# Machine-learning estimates for real and hypothetical materials

Compound & Symmetry & Functional & 11 component of the elastic stiffness tensor in Voigt notation [GPa] \\
\hline
Ag$_6$O$_7$F$_5$ & C2 & ML-r²SCAN+U & 82 \\
Mn$_3$Ni$_4$Sn & R$\bar{3}$m & ML-r2SCAN & 257 \\
SbHgSiSe4 & Ama2 & ML-r²SCAN+rVV10 and r²SCAN & 47 \\
CdGa2Sn2F10 & P-1 & ML-r2SCAN & 55 \\